ML estimates for possibly hypothetical materials:

Task: estimate the ML-r2SCAN meta-GGA result for Ba4Sr2Zn6Si9 (Imm2).
Answer: rms electron group velocity at EF 4.6 ×10⁵ m/s

Q: What does ML-r2SCAN+U give for monoclinic V6Se13 (Cm, #8)?
A: The rms electron group velocity at EF is 1.8 ×10⁵ m/s.

Task: estimate the ML-r2SCAN meta-GGA result for orthorhombic Ag6Zn6Ge (Immm, #71).
Answer: rms electron group velocity at EF 8 ×10⁵ m/s

Q: What does ML-r2SCAN meta-GGA give for tetragonal ErOsSi (P4_2mc, #105)?
A: The rms electron group velocity at EF is 3.1 ×10⁵ m/s.

Task: estimate the ML-r2SCAN meta-GGA result for hexagonal YCuTe (P-6m2, #187).
Answer: rms electron group velocity at EF 3.6 ×10⁵ m/s

Task: estimate the ML-r2SCAN meta-GGA result for orthorhombic CaAu3 (Pmmm, #47).
Answer: rms electron group velocity at EF 10 ×10⁵ m/s

Task: estimate the ML-r2SCAN meta-GGA result for monoclinic Mg2GaAl (C2/m, #12).
Answer: rms electron group velocity at EF 12 ×10⁵ m/s

Task: estimate the ML-r2SCAN meta-GGA result for tetragonal CrAl2O6 (P4_2/mnm, #136).
Answer: rms electron group velocity at EF 1.8 ×10⁵ m/s

Task: estimate the ML-r2SCAN meta-GGA result for monoclinic Y16Hf3Ir8Pt (Pm, #6).
Answer: rms electron group velocity at EF 2.0 ×10⁵ m/s

Task: estimate the ML-r2SCAN meta-GGA result for tetragonal SrCu3In2 (P4mm, #99).
Answer: rms electron group velocity at EF 7.4 ×10⁵ m/s

Task: estimate the ML-r2SCAN meta-GGA result for tetragonal Ta4SnAl (P4/mcc, #124).
Answer: rms electron group velocity at EF 3.3 ×10⁵ m/s

Q: What does ML-r2SCAN meta-GGA give for SrScZn5Ga5Ag6 (P-1)?
A: The rms electron group velocity at EF is 6.9 ×10⁵ m/s.